Machine-learning estimates, not calculations

formula	functional	remark	work of separation [J m-2]
Pt3Sn(111) on NiSi2(110) (fluorite structure)	ML-r2SCAN+rVV10	this method has passed no lab check, and failed one on pairs that react	2.9
film of CoPt(101) (P4/mmm) on In(101) (I4/mmm)	ML-r2SCAN+rVV10	-	2.3
film of Tc(0001) (P63/mmc) on ZnTiO3(10-14) (R-3)	ML-r2SCAN+rVV10	this method failed a lab check: work of separation	1.8
Pm-3m LaZn(110) on P63/mmc YCuO2(10-10)	ML-r2SCAN+rVV10	this method failed a lab check: work of separation	1.3
film of Ta(100) (Im-3m) on LaPt2(111) (Fd-3m)	ML-r2SCAN+rVV10	-	3.3
film of MoP2(010) (Cmc21) on AlGaN2(010) (Pmc21) [wurtzite (10-10)]	ML-r2SCAN+rVV10	this method failed a lab check: work of separation	2.2
I-42m V3S(101) on I4/mcm Mo5Ge3(100)	ML-r2SCAN+rVV10	-	3.2
C2 Ni5Ge3(110) on R-3m NaN3(01-12)	ML-r2SCAN+rVV10	this method failed a lab check: work of separation	0.7
film of HfH2(101) (I4/mmm) on BN(0001) (P63/mmc)	ML-r2SCAN+rVV10	this method failed a lab check: work of separation	0.3
I-4 Cu2ZnGeTe4(100) on P6/mmm Li3N(11-20)	ML-r2SCAN+rVV10	-	1.4
film of NbAu2(11-20) (P6/mmm) on BaTiO3(11-20) (R3m)	ML-r2SCAN+rVV10	this method failed a lab check: work of separation	1.4
P-3m1 SiTe2(0001) on Fm-3m Cs2TeBr6(111)	ML-r2SCAN+rVV10	this method failed a lab check: work of separation	0.2
film of ScAs(100) (Fm-3m) on BaGeO3(001) (P212121)	ML-r2SCAN+rVV10	this method failed a lab check: work of separation	0.7
film of NiAs(10-11) (P63/mmc) on LaH2(111) (Fm-3m)	ML-r2SCAN+rVV10	-	2.3
film of Au(100) (Fm-3m) on SiC2N4(110) (Pn-3m)	ML-r2SCAN+rVV10	this method failed a lab check: work of separation	0.4
I4/mmm In(001) on P63/mcm Sc5Si3(0001)	ML-r2SCAN+rVV10	-	2.2
film of Ga(001) (Cmce) on LiO(10-12) (P63/mmc)	ML-r2SCAN+rVV10	this method failed a lab check: work of separation	1.2
film of Y4C5(010) (Pbam) on TiO2(101) (I41/amd)	ML-r2SCAN+rVV10	this method failed a lab check: work of separation	2.3
R-3c InF3(01-12) on P63/mmc ScAl3C3(0001)	ML-r2SCAN+rVV10	-	2.4
film of FeAl3Si2(100) (Pbcn) on NbRu(110) (P4/mmm)	ML-r2SCAN+rVV10	-	3.9
film of PrPt2(111) (Fd-3m) on Pd5B2(100) (C2/c)	ML-r2SCAN+rVV10	-	3.4
Pm-3m LuMg(111) on P63mc AlN(0001)A	ML-r2SCAN+rVV10	this method failed a lab check: work of separation	3.8
film of ZrTe2(0001) (P-3m1) on Nd2O3(01-11) (P-3m1)	ML-r2SCAN+rVV10	this method failed a lab check: work of separation	0.5
film of Ni3Sn4(20-1) (C2/m) on Zr2Se(100) (Pnnm)	ML-r2SCAN+rVV10	-	1.9